Learned estimates of DFT results for real and hypothetical materials (not first-principles results):

| Crystal | Space group | System | Method | E_form [eV] |
|---|---|---|---|---|
| Li₂TaAl | P4mm | neutral Li vacancy, Li-rich | ML-DFT-r2SCAN | 0.69 |
| Ca₃CdZnAs₂Se₂ | R3m | neutral Se vacancy, Se-rich | ML-DFT-r2SCAN | 5.09 |
| TiV₂AlC₂ | P6₃/mmc | neutral C vacancy, C-rich | ML-DFT-PBEsol | 2.32 |
| Mg₃In | R-3m | neutral In vacancy, In-rich | ML-DFT-r2SCAN | 1.12 |
| Ba₂SiO₅ | Pnma | neutral Ba vacancy, Ba-rich | ML-DFT-r2SCAN | 9.19 |
| ZnCu₃Ru₄O₁₂ | Im-3 | neutral O vacancy, O-rich | ML-DFT-r2SCAN | 3.32 |
| ordered TiGe₀.₂₅Si₀.₇₅ | P2₁/m | neutral Si vacancy, Si-rich | ML-DFT-r2SCAN | 2.54 |
| HfSb4C4 | Cm | neutral C vacancy, C-rich | ML-DFT-r2SCAN | 1.89 |